Predictions of a model fitted to DFT:

At the ML-r²SCAN+rVV10 level, Sr5SnTe6 (space group C2/m, No. 12) shows a hole effective mass m_p* of 2.16 mₑ.
At the ML-DFT-r2SCAN level, Li2InO2F (space group Pmmn) shows a hole effective mass m_p* of 1.68 mₑ.
At the ML-DFT-r2SCAN level, Cs2H2Se (space group C2/c, No. 15) shows a hole effective mass m_p* of 5.5 mₑ.
At the ML-DFT-r2SCAN level, sodium gallate (space group C2/c, No. 15) shows a hole effective mass m_p* of 4.2 mₑ.
At the ML-DFT-r2SCAN level, FrAgF4 (space group Immm) shows a hole effective mass m_p* of 3.20 mₑ.
At the ML-r²SCAN+rVV10 level, TiTa2O7 (space group Pnma, No. 62) shows a hole effective mass m_p* of 3.4 mₑ.
At the ML-DFT-r2SCAN level, BaSnB12 (space group Fm-3m, No. 225) shows a hole effective mass m_p* of 0.35 mₑ.
At the ML-DFT-r2SCAN level, Rb5Co2SnP9 (space group Pnma, No. 62) shows a hole effective mass m_p* of 3.4 mₑ.
At the ML-r²SCAN+rVV10 level, BaYAgTe3 (space group C2/m, No. 12) shows a hole effective mass m_p* of 0.46 mₑ.
At the ML-r²SCAN+U level, Rb2U(PO4)2 (space group P-3, No. 147) shows a hole effective mass m_p* of 28.9 mₑ.
According to ML-r²SCAN+rVV10, H12C5N3O3 (space group R-3m, No. 166) has a hole effective mass m_p* of 7.7 mₑ.
At the ML-r²SCAN+U+rVV10 level, Mn7Sb10O18Br8 (space group P-1) shows a hole effective mass m_p* of 15.5 mₑ.
According to ML-DFT-r2SCAN, V3Zn2P3S5 (space group P21/c) has a hole effective mass m_p* of 2.45 mₑ.
According to ML-r²SCAN+rVV10, K2Eu2TlInCl8 (space group Pc, No. 7) has a hole effective mass m_p* of 36 mₑ.
According to ML-DFT-r2SCAN, ordered MgW0.5Mo0.5N2 (space group P-6m2, No. 187) has a hole effective mass m_p* of 0.52 mₑ.
At the ML-r²SCAN+rVV10, without spin-orbit coupling, averaged at 300 K, over all directions level, Sr3Zn3As2S13 (space group P-4m2) shows a mean hole effective mass m_h* of 2.74 mₑ.